| Formula | Space group | Case | Theory | Remark | ΔH_f (E_F = E_VBM + E_g/2) [eV] |
|---|---|---|---|---|---|
| tetragonal SnZnP2 | I-42d, tetragonal | point defect Sb_Sn, in the growth regime where the defect forms most readily | ML-r2SCAN with HSE06 band edges | further charges may be stable | 1.08 |